Estimates, from a fitted model

# ML-estimated characteristic Debye temperature [K]; ML-estimated enthalpy of formation from the elements [eV/at.]
IrEu 170 -0.49
ZrAs₂C₄N₂Cl₂O₆ [P2₁/c, monoclinic] 217 -1.0
MnGeBi3 122 -0.05
Pb₀.₈In₀.₂Be₆Sn₆ 277 0.03
Si₂BS 495 -0.43
In₃Al₃Mg₃As₈ 291 -0.52
BIn₂Sn₂ 196 0.03
SrB₂Pd₂ 326 -0.46
VSi₁.₂Ge₀.₈ 635 -0.31
Zr9P4Pd2 324 -1.1
C₂Hf₉B₅N 454 -1.0
K0.95Fe0.2Co1.66Se2 194 -0.64
CoAlBa₃O₆ 340 -2.8
Ga5Co3 406 -0.29
Mg₃Sr₃Sb₄ 254 -0.9
P0.97Sb0.03 310 -0.01
CaSi₃Au [I4mm, tetragonal] 382 -0.36
Sc₃H₈ 703 -0.55
NaSnP2S6 217 -0.55
W₄Cu₃LaO₁₂ [Im3̄, cubic] 418 -2.0
NiKH₃ 399 -0.20
NiSn₂ 243 -0.24
SnAu₂Mn [I4/mmm, tetragonal] 142 -0.20
Au0.05Ni0.95 429 0.00
CaPtSb 243 -1.0
Ca₀.₃Gd₀.₇ 164 -0.04
Ni₉Mg₃Tb₂As₇ 329 -0.66
Ag2BaSe4Si [I222] 176 -0.9
Sn₂CoTb 255 -0.52
Ni₂InNb 231 -0.25
RhGaZr 287 -0.9
Pt₀.₆Te₂Au₀.₄ [P3̄m1, trigonal] 189 -0.20